Machine-learning estimates, not calculations

Q: What does surrogate r2SCAN+rVV10 give for CaGa2As2(10-14) grown on AlGaN2(010) [wurtzite (10-10)]?
A: The work of separation W_sep is 1.09 J/m^2.

Q: What does surrogate r2SCAN+rVV10 give for Bi(0001) on top of Li2O(110) (remark: this method failed a lab check: a work of adhesion's change between two substrates)?
A: The work of separation W_sep is 0.3 J/m^2.

Q: What does surrogate r2SCAN+rVV10 give for P63/mmc Ru(0001) on C2/c Al2Ge2O7(11-1) (remark: this method failed a lab check: work of separation)?
A: The work of separation W_sep is 1.25 J/m^2.

Task: estimate the surrogate r2SCAN+rVV10 result for NbB(010) grown on Ag2BaSnSe4(001) (remark: this method failed a lab check: work of separation).
Answer: work of separation W_sep 2.47 J/m^2

Task: estimate the surrogate r2SCAN+rVV10 result for Ti2AlN(0001) grown on NaNO3(11-20) (remark: this method failed a lab check: work of separation).
Answer: work of separation W_sep 5.97 J/m^2

Task: estimate the surrogate r2SCAN+rVV10 result for V5Si3(101) grown on Ta2Te3(20-1).
Answer: work of separation W_sep 1.46 J/m^2

Task: estimate the surrogate r2SCAN+rVV10 result for Cu(111) on top of ReO3(110) (remark: this method has passed no lab check, and failed one on pairs that react).
Answer: work of separation W_sep 0.88 J/m^2

Task: estimate the surrogate r2SCAN+rVV10 result for ThNi2(10-10) grown on NbRh3(111).
Answer: work of separation W_sep 4.13 J/m^2

Q: What does surrogate r2SCAN+rVV10 give for Pm-3m RuAl(100) on Pm-3m TbMg(100)?
A: The work of separation W_sep is 4.31 J/m^2.

Q: What does surrogate r2SCAN+rVV10 give for Cmc21 Bi2SiO5(100) on P63mc GaN(11-20)?
A: The work of separation W_sep is 2.67 J/m^2.

Q: What does surrogate r2SCAN+rVV10 give for I4/mmm Pt2Si(112) on Cc Ga2Se3(010) (remark: this method failed a lab check: work of separation)?
A: The work of separation W_sep is 1.28 J/m^2.

Q: What does surrogate r2SCAN+rVV10 give for YB2(10-11) grown on CuRhO2(10-14) (remark: this method failed a lab check: work of separation)?
A: The work of separation W_sep is 3.87 J/m^2.

Q: What does surrogate r2SCAN+rVV10 give for ZrRu(111) grown on MoB2(10-14)?
A: The work of separation W_sep is 4.05 J/m^2.

Task: estimate the surrogate r2SCAN+rVV10 result for AlN(10-10) grown on CaCd2P2(10-11).
Answer: work of separation W_sep 1.12 J/m^2

Q: What does surrogate r2SCAN+rVV10 give for Co2Si(001) grown on ZnPtF6(01-12) (remark: this method failed a lab check: work of separation)?
A: The work of separation W_sep is 1.24 J/m^2.

Q: What does surrogate r2SCAN+rVV10 give for Pm-3m ZrRu(110) on Fm-3m Ir(111)?
A: The work of separation W_sep is 5.06 J/m^2.